orthorhombic SnK₂O₂ in P2₁2₁2₁ was studied in ML-DFT-r2SCAN, where its predicted band gap equals 2.55 eV.

Within ML-DFT-HSE06, tetragonal SnSrGeAs₂ in P4₂mc is found to have a predicted band gap of 0.15 eV.

Within ML-DFT-r2SCAN, monoclinic Ag₆LuAs₃S₄O₈ in P2₁ is found to have a static permittivity of 10.9.

tetragonal CdIr₂Ba₆Te in P4mm was studied in ML-r2SCAN+rVV10, where its predicted band gap equals 0.00 eV.